# Estimates from a network trained on simulations for materials that may not exist (not simulated directly)

Co (Fm-3m), dilute Cu solute by ML-r2SCAN → heat of solution from its element 0.46 eV
tetragonal Mg3AsPt4 (P4/mmm) by ML-r2SCAN → plasma frequency 5.37 eV
Sr3InAg (I4/mmm) by ML-r2SCAN → energy of formation -0.32 eV/atom
monoclinic ZnV3La14Se7O21 (C2/m) by ML-HSE06 → predicted band gap 2.19 eV
tetragonal Sr2ZnN2(001) on a monoclinic AlGa3N4(010) [wurtzite (11-20)] substrate by ML-r2SCAN+rVV10 with HSE06 band edges → valence offset (film less substrate) 0.56 eV
monoclinic ZnC4O4·2H2O (C2/c) by ML-r2SCAN → bulk modulus 32.6 GPa
monoclinic Y3PdZn3Ge2 (yttrium palladium zinc germanide) (Cm), point defect V_Pd^×, Pd-rich regime by ML-r2SCAN → defect formation energy 2.33 eV
orthorhombic Pd4AlSi (palladium aluminum silicide) (Pnma), (013) surface plane by ML-r2SCAN → work function 4.76 eV
trigonal V6TiCN6 (P3) by ML-HSE06 → predicted band gap 0.00 eV
a-As2O5 gate dielectric on GaN by ML-r2SCAN with hybrid band edges (remark: a learned potential made the glass; this method failed a lab check) → electron barrier 1.28 eV
LaAuSi4 (Cmcm), (112) surface by ML-r2SCAN → work function 4.01 eV
orthorhombic CuNiSe2 (copper nickel selenide) (Pmn2_1) by ML-r2SCAN → predicted band gap 0.00 eV